{"compound": "rhombohedral CuBS3", "space_group": "#148", "system": "T = 300 K", "method": "ML-r2SCAN+rVV10", "C_V [MJ/(m³ K)]": 1.98}
{"compound": "SrSb2O6", "space_group": "P-31m", "system": "at 300 K", "method": "ML-DFT-r2SCAN", "C_V [MJ/(m³ K)]": 2.11}
{"compound": "rhombohedral NiMgCaSrO4", "space_group": "#166", "system": "T = 300 K", "method": "ML-DFT-r2SCAN", "C_V [MJ/(m³ K)]": 2.81}
{"compound": "Ni2ScTaO6", "space_group": "R3", "system": "at 300 K", "method": "ML-r2SCAN+U", "C_V [MJ/(m³ K)]": 2.95}